Estimates from a network trained on simulations for materials that may not exist (not simulated directly)

ML-DFT (r2SCAN) run on orthorhombic Nd3Y10Pd2Pt3Se17(0 1 2) surface (Pmn21, No. 31) finished: work function = 4.17 eV
ML-r2SCAN+rVV10 run on Hf3Ag4Zn2 (P-31m), (2-1-12) surface finished: work function = 4.19 eV
ML-DFT (r2SCAN) run on orthorhombic Y3Ga2Cu4Ag(0 1 0) surface (Cmmm, No. 65) finished: work function = 3.44 eV
ML-DFT (r2SCAN) run on cubic ZrMn4Ag(1 0 0) surface (F-43m, No. 216) finished: work function = 3.91 eV